Learned estimates of DFT results for known or invented materials.

- Ni on AlN(000-1): ML-r2SCAN interface energy 2.6 J/m²
- Ti₂Ga on top of GaP (100): ML-r2SCAN interface energy 0.1 J/m²
- TiNiGa on Si(111): ML-r2SCAN interface energy 0.4 J/m²
- W₂B on top of SiGe (100): ML-r2SCAN interface energy 1.8 J/m²